Crystal; Space group; Method; VB1–VB2 splitting [eV]
C22H28CuN2O10; P-1; ML-r²SCAN; 0.329
K2CeO3; C2/m; ML-r²SCAN; 0.003
SrSc2TiS6; Pnma; ML-r²SCAN; 0.010
AcHO; Pnma; ML-r²SCAN; 0.160